Machine-learning estimates, not calculations

When a monoclinic NbAs2(001)/tetragonal Ca2ZnN2(001) junction is calculated with ML-predicted r²SCAN+rVV10 (remark: this method failed a lab check: work of separation), the separation work is 1.51 J m⁻².
We ran ML-predicted r²SCAN+rVV10 on a rhombohedral PdCoO2(01-12)/monoclinic Bi2Se3O10(110) junction (remark: this method failed a lab check: work of separation) and found that its separation work is 0.69 J m⁻².
When I4/mmm BaO2(110) on F-43m CdSe(111)A is calculated with ML-predicted r²SCAN+rVV10, the separation work is 0.5 J m⁻².
We ran ML-predicted r²SCAN+rVV10 on a tetragonal MoO2(001)/tetragonal HfH2(101) junction and found that its separation work is 2.22 J m⁻².
We ran ML-predicted r²SCAN+rVV10 on the Ce(111)–B-ended aluminium diboride-type VB2(0001) interface (remark: this method has passed no lab check, and failed one on pairs that react) and found that its ideal work of separation (W_sep) is 4.48 J m⁻².
When a hexagonal Ti(10-11)/tetragonal Pa(110) junction is calculated with ML-predicted r²SCAN+rVV10, the separation work is 3.47 J m⁻².
We ran ML-predicted r²SCAN+rVV10 on the Ba(110)–CrB-type VB(111) interface (remark: this method has passed no lab check, and failed one on pairs that react) and found that its ideal work of separation (W_sep) is 2.07 J m⁻².
We ran ML-predicted r²SCAN+rVV10 on a tetragonal Ta5Si3(101)/orthorhombic BiGaO3(001) junction (remark: this method failed a lab check: work of separation) and found that its separation work is 2.23 J m⁻².
When Fm-3m TiN(100) on R-3m RbErS2(10-14) is calculated with ML-predicted r²SCAN+rVV10 (remark: this method failed a lab check: work of separation), the separation work is 0.74 J m⁻².
We ran ML-predicted r²SCAN+rVV10 on a hexagonal Be(10-11)/cubic SrMg(110) junction and found that its separation work is 1.89 J m⁻².
When a cubic VTc(110)/tetragonal TaMoN(001) junction is calculated with ML-predicted r²SCAN+rVV10, the separation work is 3.05 J m⁻².
We ran ML-predicted r²SCAN+rVV10 on Pnma Pt2Ge3(100) on I41/amd YVO4(100) (remark: this method failed a lab check: work of separation) and found that its separation work is 0.89 J m⁻².
We ran ML-predicted r²SCAN+rVV10 on a cubic TiC(100)/tetragonal InGaP2(001) [zincblende (100)] junction (remark: this method failed a lab check: work of separation) and found that its separation work is 1.23 J m⁻².
We ran ML-predicted r²SCAN+rVV10 on an orthorhombic PbZrO3(001)/cubic VFeSb(100) junction and found that its separation work is 1.69 J m⁻².
We ran ML-predicted r²SCAN+rVV10 on a tetragonal Sn(110)/orthorhombic SrZnO2(001) junction (remark: this method failed a lab check: work of separation) and found that its separation work is 0.99 J m⁻².
We ran ML-predicted r²SCAN+rVV10 on a rhombohedral Ni3S2(10-11)/tetragonal ThOTe(001) junction (remark: this method failed a lab check: work of separation) and found that its separation work is 0.88 J m⁻².
When a hexagonal Hf(0001)/W(100) (Pm-3n) junction is calculated with ML-predicted r²SCAN+rVV10, the separation work is 5.18 J m⁻².
We ran ML-predicted r²SCAN+rVV10 on an orthorhombic ZrSi(001)/trigonal CaZn2As2(0001) junction (remark: this method failed a lab check: work of separation) and found that its separation work is 1.7 J m⁻².
When the CuZn(110)–rock salt-type ZrC(110) interface is calculated with ML-predicted r²SCAN+rVV10 (remark: this method has passed no lab check, and failed one on pairs that react), the ideal work of separation (W_sep) is 3.25 J m⁻².
When P4132 Ta3Al2C(100) on Fm-3m CaO(100) is calculated with ML-predicted r²SCAN+rVV10 (remark: this method failed a lab check: work of separation), the separation work is 1.6 J m⁻².
When an orthorhombic Ir2Si(001)/monoclinic Ca3WO6(010) junction is calculated with ML-predicted r²SCAN+rVV10 (remark: this method failed a lab check: work of separation), the separation work is 2.04 J m⁻².
When a cubic LiTl(100)/cubic HfRu(100) junction is calculated with ML-predicted r²SCAN+rVV10, the separation work is 2.73 J m⁻².
We ran ML-predicted r²SCAN+rVV10 on P63/mmc RhTe(10-10) on I4/mmm Gd2BiO2(001) and found that its separation work is 2.29 J m⁻².
We ran ML-predicted r²SCAN+rVV10 on a tetragonal Rb2CaH4(001)/cubic GaSb(100) junction and found that its separation work is 0.56 J m⁻².